Machine-learning estimates (not first-principles results):

[ML-r²SCAN] trigonal HfNa2F6 in P-31m, no. 162, T/K = 300: lattice thermal conductivity (c) = 1.8 W/(m K)